Rough figures, taken from calculations and perturbed at random.

For C on O's site next to La on Zr's site in HfZrO4 (Pc, an ordered alloy), the minimum computed energy of the pair at 4.21 Å relative to the pair at its shortest separation (total charge -3) at the approximate DFT (r2SCAN) level of theory is about -0.37 eV.
For the minimum computed energy of the pair at 4.77 Å relative to the pair at its shortest separation (total charge +1) of the Se_S–F_S complex in 2H-MoS2, approximate DFT (r2SCAN) yields -0.1 eV.
If approximate DFT (r2SCAN) is used for the C_N–C_N complex in Si2N2O (Cmc21, no. 36), the resulting minimum computed energy of the pair at 3.88 Å relative to the pair at its shortest separation (total charge -2) is -0.39 eV.
Approximate DFT (r2SCAN) predicts the minimum computed energy of the pair at 5.23 Å relative to the pair at its shortest separation (total charge +2) for the Hf_Y–F_O complex in cubic Y2O3 to be about -0.12 eV.
